formula & symmetry & functional & compression modulus [GPa] \\
\hline
trigonal Na$_{2}$MnRh$_{2}$O$_{5}$ & P3m1, No. 156 & ML-r2SCAN+U & 129 \\
tetragonal CuBe$_{7}$Al & I4$_{1}$md, No. 109 & ML-PBEsol & 126 \\